## orthorhombic Ir3Ni2RhTi2 in Imm2
ML-HSE06 results
estimated band gap: 0.00 eV